Crystal & Functional & Specific interfacial energy [J/m^2] \\
\hline
Au₃Zn/AlGaN₂ (0001) & ML-DFT (r2SCAN) & 1.02 \\
TiIr₃/InAlAs₂ (110) & ML-DFT (r2SCAN) & 0.88 \\
TaAl3 on ZnS(001) & ML-DFT (r2SCAN) & 0.89 \\
VNi₃/Ga₂AsSb (110) & ML-DFT (r2SCAN) & 0.76 \\
vanadium disilicide/zinc oxide (101̄0) & ML-DFT (r2SCAN) & 1.37 \\
VIr/In₂AsP (001) & ML-DFT (r2SCAN) & 0.95 \\
Mo3Si on GaSb(001) & ML-DFT (r2SCAN) & 1.53 \\
Ni₂In/beryllium telluride (001) & ML-DFT (r2SCAN) & 0.37 \\
vanadium tetraphosphide/O-terminated diamond (111) & ML-DFT (r2SCAN) & -3.66 \\
La5Si3 on ZnO(000-1) & ML-DFT (r2SCAN) & -4.34 \\
scandium phosphide/gallium arsenide (100) & ML-DFT (r2SCAN) & 0.68 \\
rhenium/3C-SiC (100) & ML-DFT (r2SCAN) & 2.19 \\
Ti2Ga3 on ZnS(110) & ML-DFT (r2SCAN) & 0.56 \\
Ta₅B₆/cadmium sulfide (101̄0) & ML-DFT (r2SCAN) & 1.42 \\
TiIr₃/cadmium selenide (0001̄) & ML-DFT (r2SCAN) & 0.93 \\
Mg₂La/α-Ga₂O₃ (0001) & ML-DFT (r2SCAN) & -6.04 \\